Predictions of a model fitted to DFT for materials that may not exist (not calculations)

ML-r²SCAN with HSE06 band edges run on MgSiAsP (space group #9), Si antisite on the Mg site (Si(Mg)) (remark: further charges may be stable) finished: E(+/0) - E_VBM = 1.5 eV
ML-r²SCAN with HSE06 band edges run on LuAlO₃ (lutetium orthoaluminate) (space group #62), F-for-O substitution (F(O)) (remark: further charges may be stable) finished: E(+/0) - E_VBM = 6.7 eV